Rough figures, taken from calculations and perturbed at random

A single Mg atom replacing Hf immediately neighbouring one Cu atom in an interstitial position in monoclinic HfO2 was studied in approximate HSE06, where its binding energy in the neutral charge state equals 6.24 eV.
Within approximate HSE06, the nearest-neighbour pair of the Mg_Ga substitutional defect and a single C atom replacing Ga in wurtzite GaN is found to have a binding energy at E_F = the conduction band's bottom of 0.96 eV.
Zn on Si's site next to interstitial O in silicon was studied in approximate HSE06, where its equilibrium binding energy at mid-gap equals 0.71 eV.
A complex of a single La atom replacing Al and the Ge_Al substitutional defect at nearest-neighbour separation in corundum (Al2O3) was studied in approximate HSE06, where its energy lowering upon pairing, Ge_Al(+1) + La_Al(+1) → Ge_Al–La_Al(+2) equals -0.16 eV.